Compound & Space group & System & Theory & Remark & Result \\
\hline
YAgSeTe & Cmm2 & - & ML-HSE06 & - & estimated E_gap with SO coupling 1.33 eV \\
Pm-3m TmMg (110) contact to Pnma CaSnO₃ (100) & - & - & ML-r²SCAN+rVV10 with HSE06 band edges & this method failed a lab check; 4f levels left out & Schottky barrier to the valence band 4.37 eV \\
CoFe3(AsO4)4 & Pm & - & ML-r²SCAN+U & - & crystallographic density D_x 4.44 g/cm³ \\
Y4Cu2Ga5 & P2/m & - & ML-r²SCAN & - & best-axis ρλ 10.0 ×10⁻¹⁶ Ω m² \\
AsCa₂GaSn & P2₁/m, No. 11 & - & ML-r²SCAN+rVV10 & - & ħω_p (max) 0.75 eV \\
Ag₃Sn contact on ZnO (10-10) & - & - & ML-r²SCAN with HSE06 band edges & this method failed a lab check & Schottky barrier to the valence band 2.42 eV \\
La2AgGa3Al4 & P-4m2 & - & ML-r²SCAN & - & product of resistivity and electron mean free path along the least favourable axis 65 ×10⁻¹⁶ Ω m² \\
P4/mmm TiAl (001) contact to P2/c YTaO₄ (001) & - & - & ML-r²SCAN+rVV10 with HSE06 band edges & this method failed a lab check & Schottky barrier to the valence band 4.60 eV \\
Cu₆InZn₆ & Immm, No. 71 & - & ML-r²SCAN & - & α_s (opaque sample) 21.5 % \\
Zn3AsTe2 & P1 & - & ML-r²SCAN+SOC & - & conduction-band spin splitting Δ_c 1.1 meV \\
Pd₃ZnZr₂ & P-3m1, No. 164 & - & ML-r²SCAN & - & minimum unscreened ħω_p over polarizations 3.10 eV \\
Na2AgP & Cmcm & - & ML-r²SCAN & - & maximum longitudinal phonon frequency at the Gamma point 328 cm⁻¹ \\
Ag₃Ga₂In₁₇O₂₈ & F-43m, No. 216 & - & ML-r²SCAN & - & plasmonic figure of merit −ε′/ε″ at 633 nm 0.00 \\
AuTiZn & I4mm, No. 107 & - & ML-r²SCAN & - & interband part of Im ε(ω) at a photon energy of 1.25 eV 29.6 \\
Al0.9375Ga0.0625As0.125Sb0.875/GaP0.6875Sb0.3125 on InSb(110) & - & - & ML-HSE06+SOC & - & estimated band gap of the first layer 0.57 eV \\
LaSbO4 & P21/c & Ti on O's site, in the growth that favours it most & ML-r²SCAN with HSE06 band edges & further charges may be stable & formation energy in the +1 charge state with the Fermi level at the valence band maximum 2.39 eV \\